## Hf$_2$PdAu$_6$ (C2/m)
ML-r²SCAN results
imaginary part of the interband dielectric function at 2 eV: 18.4

## Co$_2$Ir$_2$Pt$_5$ (P$\bar{1}$)
ML-r²SCAN results
Fermi-level density of states: 0.97 per eV per atom